Learned estimates of DFT results for possibly hypothetical materials (not first-principles results)

the Pd-Zr-In compound Pd₄Zr₃In (space group Pmm2) was studied in ML-r2SCAN meta-GGA, where its square root of the mean-square Fermi velocity equals 3.20 ×10⁵ m/s.